However they are worded, all statements below give machine-learned estimates of the named method's results, not calculations or measurements. Some random noise has been added.

The surrogate r2SCAN data give the interface segregation energy (referenced to the dopant inside the semiconductor, negative if the best interface site attracts it) for substitutional P on the Si site where Sr5Si3 (relaxed from COD 8101453) meets SiGe(001) (remark: an idealized interface) as about -2.07 eV.
Result for a complex of the Hf_i defect and substitutional H on the Ge site at nearest-neighbour separation in SiGe (F-43m) (remark: all defects neutral), surrogate HSE06 level, binding energy: 2.8 eV.
The surrogate r2SCAN+rVV10 number for the relaxed work of separation (cost per unit area of detaching the film, with the impurity on the more favourable face) of the interface between Re(0001) and TiO2(101) (rutile structure) containing 1.0e15 H atoms per square centimetre (remark: this method failed a lab check: a work of adhesion's change between two substrates) is 0.8 J/m2.
Turning to an interface between NbH2 and Si(110) containing interstitial Pt (remark: an idealized interface), the surrogate r2SCAN minimum segregation energy (interface minus semiconductor interior, at the most favourable site) amounts to about -2.6 eV.
According to surrogate r2SCAN+rVV10, the relaxed adhesion energy (work per area to split the interface, minimized over which surface keeps the impurity) for Tl(0001) on Ti-ended 211 MAX-type Ti2AlN(0001) with 11.1 atoms/nm² of N trapped beneath the film (remark: this method has passed no lab check, and failed one on pairs that react) equals about 1.2 J/m².
We consider an overlayer of La(111) on MnP-type PdSi(011) with F at a dose of 1.1e15 cm^-2 at the buried interface (remark: not checked against measurements), for which the surrogate r2SCAN film-substrate work of separation (including relaxation, with the impurity remaining on the surface where it is more stable) is 2.1 J/m2.
The value we adopt for the surrogate r2SCAN segregation energy of Sc at an interstitial site at the interface of Si(111) with an overlayer of TaB2 (remark: an idealized interface) is -2.38 eV.
For Rh(111) in contact with monoclinic tungsten trioxide-type WO3(010) across an interface containing 7.2 atoms of C per square nanometre (remark: not checked against measurements), we find the surrogate r2SCAN work of separation after relaxation to be 0.5 J/m².
Surrogate HSE06 predicts the pair binding energy (neutral charge states, negative if unbound) for Mg on the Ge sublattice in the first coordination shell of the O interstitial in germanium to be 1.5 eV.
The short answer is that the surrogate r2SCAN relaxed work of adhesion for the Sn(100)/matlockite-type LaOBr(001) boundary decorated with a sheet density of 1.3e15 B atoms per cm² (remark: not checked against measurements) is 0.0 J/m².
